Machine-learning estimates, not calculations

1. 3C-SiC, O in place of one C atom beside Cl substituting for Si: ML-predicted HSE06 (remark: shallow levels aren't counted) +3/+2 charge-state transition energy above the VBM 0.39 eV
2. o-HfO2 (Pca21), substitutional Ta on the Hf sublattice paired with an extra, interstitial Cu atom: ML-HSE06 (remark: shallow levels aren't counted) position of the +2/+1 level above the VBM 4.37 eV
3. zinc-blende GaAs (F-43m), nearest-neighbor pair of a Li_Ga substitution and Cu in place of one Ga atom: surrogate HSE06 (remark: shallow levels aren't counted) thermodynamic charge transition level (-1/-2) from the valence band 0.38 eV
4. monoclinic ZrO2, Ga on Zr's site next to interstitial Na: estimated HSE06 (remark: shallow levels aren't counted) +1/0 level relative to the VBM 0.58 eV
5. α-Al2O3, Ca_Al-Al_i pair: estimated HSE06 (remark: shallow levels aren't counted) energy of the +2/0 transition above the valence band top 6.5 eV
6. wurtzite GaN (P63mc), vacancy of N next to interstitial Li: ML-estimated HSE06 (remark: shallow levels aren't counted) transition level above valence band (+1/0) 2.41 eV
7. monoclinic Ga2O3, Sc on Ga's site next to interstitial F: ML-HSE06 (remark: shallow levels aren't counted) ε(0/-1) referenced to the valence band edge 1.26 eV
8. zircon-type HfSiO4, complex of an Al atom occupying a Hf site and interstitial F: ML-predicted HSE06 (remark: shallow levels aren't counted) E(0/-1) − E_VBM 1.83 eV
9. silicon, tellurium on the silicon site paired with an extra, interstitial iron atom: ML-HSE06 (remark: shallow levels aren't counted) transition level above valence band (+1/0) 0.89 eV
10. Hf0.5Zr0.5O2 in hafnia's polar orthorhombic form, with Hf and Zr in alternate (001) planes, boron replacing a zirconium atom next to a hydrogen interstitial: estimated HSE06 (remark: shallow levels aren't counted) energy of the +2/+1 transition above the valence band top 0.74 eV
11. bixbyite In2O3, one Br atom in place of a host O atom directly beside Zn occupying one In site: ML-estimated HSE06 (remark: shallow levels aren't counted) thermodynamic charge transition level (+1/0) from the valence band 0.84 eV
12. α-quartz SiO2 (P3221), complex of the Si monovacancy and interstitial C at nearest-neighbour separation: estimated HSE06 (remark: shallow levels aren't counted) transition level above valence band (+1/0) 3.17 eV